# A fitted model's guesses

[ML-r2SCAN+rVV10] Al2Se2S(1 0 0) slab (I4_1md): VBM depth below vacuum = 6.02 eV
[ML-r2SCAN+rVV10] Ag2ZnTiS4 (Pmn21), (010) surface: VBM depth below vacuum = 6.01 eV
[ML-r²SCAN] Sc2Sn2Te5 (P-3m1), (0001) surface: VBM depth below vacuum = 5.18 eV
[ML-r2SCAN+rVV10] MgGa2SnN4(1 0 2) slab (I-42m): VBM depth below vacuum = 5.26 eV
[ML-r²SCAN] Ge2MoO7 (I212121), (010) surface: VBM depth below vacuum = 8.37 eV
[ML-r²SCAN] CsUP3O11(1 3 0) slab (P2_1/c): VBM depth below vacuum = 7.23 eV
[ML-r2SCAN+rVV10] Sb2Se2S(0001) slab (R-3m): VBM depth below vacuum = 5.40 eV
[ML-r²SCAN] ZnAs2(1 0 2) slab (P4_32_12): VBM depth below vacuum = 5.01 eV
[ML-r2SCAN+rVV10] K4Bi2O5(1 0 0) slab (P2_1/m): VBM depth below vacuum = 4.20 eV
[ML-r²SCAN] Ag2Cd3S4(1 1 0) slab (Ibam): VBM depth below vacuum = 5.79 eV
[ML-r²SCAN] Na3NdSc2Se6(1 0 1) slab (Pbcm) (remark: 4f levels left out): VBM depth below vacuum = 4.88 eV
[ML-r2SCAN+rVV10] ordered Mg0.5Zn0.5F2(0 1 3) slab (Pnc2): VBM depth below vacuum = 8.47 eV
[ML-r²SCAN] LiAcSc2NbN5(1 1 1) slab (C2): VBM depth below vacuum = 3.39 eV
[ML-r²SCAN] In6Te2SeO9 (I41/amd), (001) surface: VBM depth below vacuum = 5.48 eV
[ML-r2SCAN+rVV10] Na2CdGeS4(0 1 0) slab (Pc): VBM depth below vacuum = 5.88 eV
[ML-r2SCAN+U+rVV10] NaMnFe2(PO4)3 (C2/c), (20-1) surface: VBM depth below vacuum = 6.37 eV
[ML-r²SCAN] Y2TiVO6(1 1 2) slab (P2_1/c): VBM depth below vacuum = 3.60 eV
[ML-r²SCAN] Zr2(GeN2)N2(0001) slab (P6_3/mmc): VBM depth below vacuum = 6.20 eV
[ML-r²SCAN] AlGeF5 (Immm), (015) surface: VBM depth below vacuum = 7.45 eV
[ML-r2SCAN+rVV10] MgGaS2Cl(01-15) slab (R3m): VBM depth below vacuum = 6.56 eV
[ML-r²SCAN] CdGaSbTe(0 1 2) slab (I2_12_12_1): VBM depth below vacuum = 5.08 eV
[ML-r²SCAN] NpOI(1 1 8) slab (P4/nmm): VBM depth below vacuum = 3.87 eV
[ML-r²SCAN] Y2Po2O7(1 1 0) slab (Fd-3m): VBM depth below vacuum = 4.99 eV
[ML-r²SCAN] InVO2(SeO3)2(1 0 -1) slab (Pm): VBM depth below vacuum = 7.20 eV